These calculated values have been blurred a little, so none is exact

Within approximate HSE06, N_O–Sr_Hf in monoclinic HfO2 (P21/c, #14) (remark: the host may rearrange around N_O–Sr_Hf(+4); N_O–Sr_Hf(+4) may not be converged) is found to have a transition level above valence band (+4/+3) of 0.15 eV.